Surrogate-model predictions

crystal, space group, system, theory, remark, result
monoclinic gallium oxide, -, complex formed by substitutional Fe on the Ga site and substitutional Sb on the Ga site, surrogate HSE06, shallow levels aren't counted, E(-/0) - E_VBM 3.81 eV
rutile germanium dioxide, -, complex formed by substitutional Ga on the Ge site and substitutional Zr on the Ge site, ML-estimated HSE06, -, "binding energy (Fermi energy at the conduction band edge, isolated defects minus complex) 0.04 eV"
wurtzite GaN, P63mc, Ca on Ga's site next to P on Ga's site, ML-predicted HSE06, -, "binding energy (neutral pair from neutral constituents, isolated defects minus complex) 3.65 eV"
ZrO2, P42/nmc, "As migration by the vacancy mechanism, tetragonal, on O's site, paired with a vacancy of O, charge +1", surrogate HSE06, -, migration barrier 2.23 eV
IGZO, #10, "complex formed by a Ga-on-Zn antisite defect and substitutional Nb on the In site, long-range-ordered alloy", ML-estimated HSE06, -, "binding energy (Ga_{Zn}⁺ + Nb_{In}²⁺ → (Ga_{Zn}-Nb_{In})³⁺, isolated defects minus complex) -0.56 eV"
monoclinic hafnium oxide, #14, complex formed by substitutional Al on the Hf site and a Cu interstitial, ML-predicted HSE06, shallow levels aren't counted, E(2-/0) - E_VBM 5.15 eV
corundum alumina, -, "vacancy-mediated P diffusion on the O sublattice, charge state +1", ML-HSE06, -, migration barrier 2.75 eV
rutile titanium dioxide, -, "As diffusing interstitially, charge state +3", ML-estimated r²SCAN, -, migration barrier 1.24 eV
α-quartz silica, -, complex formed by substitutional Re on the Si site and a Li interstitial, ML-HSE06, -, "binding energy (Re_{Si}⁰ + Li_{i}⁺ → (Re_{Si}-Li_{i})⁺, isolated defects minus complex) 0.32 eV"
disilicon dinitride oxide, #36, complex formed by substitutional C on the N site and substitutional Lu on the Si site, ML-HSE06, shallow levels aren't counted, E_CBM - E(+/2+) 6.12 eV
h-BN, P63/mmc, Cd on B's site next to Li on B's site, estimated HSE06, -, "binding energy (neutral pair from neutral constituents, isolated defects minus complex) 2.09 eV"
wurtzite aluminum nitride, -, complex formed by a vacancy on the N sublattice and a Be interstitial, ML-estimated HSE06, shallow levels aren't counted, E(+/2+) - E_VBM 2.76 eV
β-Si3N4, P63/m, Si on N's site next to Sn on Si's site, surrogate HSE06, -, "binding energy (Si_{N}²⁺ + Sn_{Si}⁰ + h⁺ → (Si_{N}-Sn_{Si})³⁺, isolated defects minus complex) 3.05 eV"
zinc-blende GaAs, F-43m, Ge on Ga's site next to Sr on Ga's site, ML-HSE06, -, "binding energy (Fermi energy at the conduction band edge, isolated defects minus complex) 0.36 eV"
cubic Sc2O3, Ia-3, Ga on Sc's site next to K on Sc's site, estimated HSE06, -, "binding energy (Ga_{Sc}⁰ + K_{Sc}⁻ → (Ga_{Sc}-K_{Sc})⁻, isolated defects minus complex) 0.91 eV"
CuAu-I ordered InGaAs2, P-4m2, "Al on Ga's site next to Sn on Ga's site, an ordered alloy", ML-predicted HSE06, -, "binding energy (Al_{Ga}⁰ + Sn_{Ga}⁺ → (Al_{Ga}-Sn_{Ga})⁺, isolated defects minus complex) -0.02 eV"